compound, space group, method, O adsorption energy (HSE06) [eV]
(001) CIr₂Si₂Th surface, P4/mmm, an ML model of the study of adsorption in HSE06 (starting from r2SCAN's structures), -1.75